Within ML-r²SCAN, orthorhombic CrIr2Ru4W (Cccm) is found to have a room-temperature resistivity of 18.6 μΩ cm.
orthorhombic TaNb4C5 (Immm) was studied in ML-r²SCAN, where its room-temperature resistivity equals 25.4 μΩ cm.